Ga [Im-3m], dilute Ag solute
functional: ML-r2SCAN meta-GGA
solution energy referenced to the solute's elemental chemical potential: 0.28 eV

fcc rhodium, dilute Sb impurity
functional: ML-r2SCAN meta-GGA
solution energy referenced to the solute's elemental chemical potential: -0.50 eV